Estimated by a model fitted to DFT

Mg occupying one Hf site as a nearest neighbour of the O interstitial in monoclinic HfO2 was studied in ML-estimated HSE06, where its binding energy with the Fermi level at the conduction band's bottom equals -0.52 eV.